Within ML-r2SCAN + SOC, Nb₂Tl₂Re₂W₂S₁₅ (space group C2, #5) is found to have a conduction-band spin splitting of 27 meV.
Within ML-r2SCAN + SOC, BaCaZr₈(TaO₄)₁₂ (space group P1̄, #2) is found to have a conduction-band spin splitting of 0 meV.